Surrogate-model predictions

1. HfO2 (space group Pca21), Si on Hf's site next to interstitial vanadium (V, which isn't a vacancy): ML-predicted HSE (remark: shallow levels aren't counted) (+2/+1) defect level above the top of the valence band 3.34 eV
2. wurtzite aluminum nitride, complex formed by Ge incorporated on the Al sublattice and Te incorporated on the N sublattice: surrogate HSE (remark: shallow levels aren't counted) acceptor ionization energy (0/-1) 5.36 eV
3. 3C-silicon carbide, complex formed by Sc incorporated on the Si sublattice and Sr incorporated on the C sublattice: ML-estimated HSE (remark: shallow levels aren't counted) (+3/+2) defect level above the top of the valence band 0.18 eV
4. alpha-alumina, complex formed by Si incorporated on the O sublattice and Zn incorporated on the Al sublattice: ML-estimated HSE (remark: shallow levels aren't counted) (-2/-3) defect level above the top of the valence band 5.5 eV
5. β-silicon nitride, complex formed by In incorporated on the Si sublattice and Li incorporated on the Si sublattice: ML-predicted HSE (remark: shallow levels aren't counted) (-2/-3) defect level above the top of the valence band 2.59 eV
6. A-lanthanum oxide, complex formed by C incorporated on the La sublattice and an O-site vacancy: ML-HSE (remark: shallow levels aren't counted) (-5/-6) defect level above the top of the valence band 5.14 eV